These calculated values have been blurred a little, so none is exact.

With the approximate r²SCAN+rVV10 with HSE06 band edges functional, the conduction band offset Ec(TlAgTe) − Ec(PdF4) for orthorhombic PdF4 (010) covered by orthorhombic TlAgTe (100) works out to 0.0 eV.
Modelling a defect pair of a Sr-on-La substitution and a Si-on-La substitution in A-La2O3 with approximate HSE06, one finds that the complex binding energy (EF at midgap, > 0 is attractive) is about -0.04 eV.
Result for N on O's site next to a vacancy of Al in θ-Al2O3 (C2/m) (remark: N_O–v_Al can rearrange into a lower defect), approximate PBE0 level, charge-state transition level (2−/0) referenced to the VBM: 3.21 eV.
For MoSSe on WS2 (remark: this method failed a lab check: barrier for holes), approximate r²SCAN+rVV10 with HSE06 band edges gives the valence band offset Ev(WS2) − Ev(MoSSe) as about -0.16 eV.
